Calculated results with some random noise added

approximate HSE06 run on ordered Hf0.5Zr0.5O2 [#7], vacancy–H complex (V_O–H_i), ordered alloy structure (remark: the atom fills the vacancy) finished: transition level above valence band (+1/-1) = 4.9 eV